Estimates, from a fitted model

Table. ML-estimated thermal conductivity k [W/mK].
SrBe2Sb2, 6.7
PSrAsF10, 0.86
SrCu2P2, 17.3
La$_4$CdP$_4$Se, 1.80
Al$_{0.3}$Sn$_{0.7}$O$_2$, 32.3
In$_2$O$_5$, 4.94
GeSe$_5$O$_6$, 2.21
NiCuO$_2$, 10.9
Sn$_{0.9}$Ge$_{0.1}$S$_2$, 2.59
AlCsBaF$_6$, 1.34
Ir$_3$Cd$_2$Er$_{13}$C$_9$Ge$_4$, 5.5
VBaCaHO$_5$, 1.79
Tb3Se3.95S0.05, 1.83
KH7O4, 1.64
GeC, 536
K$_{0.6}$Cs$_{2.4}$ZnBr$_5$, 0.428
RuSb$_3$, 4.72
Sc$_{0.95}$As$_{0.05}$TlS$_2$, 1.29
BiCr$_2$As$_2$, 3.82
Li4SO5, 2.67
YSiSb (space group F$\bar{4}$3m, No. 216), 16.5
RbCa$_{0.25}$Cd$_{0.75}$ZrF$_7$ (space group Cmcm, No. 63), 0.97
Cu$_2$FeCaP$_3$O$_{12}$, 3.34
HgBa$_2$Se$_3$, 0.60
AgNaS, 0.92
LaPS2O, 1.76
Cu2O0.5S0.5, 2.19
Si$_{0.96}$Au$_{0.04}$, 18.9
Ag7Te13F6, 6.8
BeAs$_2$Ge, 37.1
Ag$_9$TlS$_5$, 0.219
Ag$_2$SnSrS$_4$, 0.63